All results below come from a machine-learned surrogate that estimates what the named method would give; none is a calculation or measurement. Some random noise has been added.

ML-r2SCAN interface segregation energy (lowest-energy interface site minus semiconductor bulk site) for interstitial silver at an interface site in the Ag3Sn/silicon (100) stack (remark: an idealized interface): -2.6 eV.
We report the ML-r2SCAN+rVV10 work of separation (relaxed, with the impurity staying on whichever surface gives the lower energy) for the molybdenum (110)-on-Co2Si-type dinickel silicide (100) interface carrying a sheet density of 1.3e15 magnesium atoms per cm² (remark: this method has passed no lab check, and failed one on pairs that react) as 3.1 J/m².
The short answer is that the ML-r2SCAN work of adhesion (energy per area to part the interface into relaxed surfaces, leaving the impurity where the energy is lower) for the calcium (111)/C-terminated tungsten carbide-type tungsten carbide (0001) boundary decorated with sulfur at a coverage of 1.29 ML (remark: not checked against measurements) is 0.27 J/m².
Q: What is the ML-HSE06 binding energy (positive if they attract) (between neutral defects) for the phosphorus–carbon complex (P_O–C_O) in C-type Y₂O₃? A: about 3.0 eV.
In this work, the E_bind (neutral defects, positive = bound) for a pair made of interstitial Mn and interstitial Co in diamond cubic silicon at the ML-HSE06 level is 1.5 eV.
For a system consisting of a nearest-neighbor W(i)–Cu(Si) pair in zinc-blende GeSi (an ordered alloy), the ML-HSE06 binding energy (positive if bound) for neutral pair from neutral constituents is about 2.0 eV.
For copper (111) in contact with MnP-type nickel germanide (111) across an interface containing 12.3 atoms of carbon per square nanometre (remark: not checked against measurements), the ML-r2SCAN work of separation (relaxed, with the impurity staying on whichever surface gives the lower energy) is about 1.02 J/m².
With exchange and correlation described by ML-HSE06, the Eb (neutral pair from neutral constituents, positive if bound) for Zr on Ge's site next to interstitial Pt in diamond-cubic Ge (Fd-3m) is about 2.64 eV.
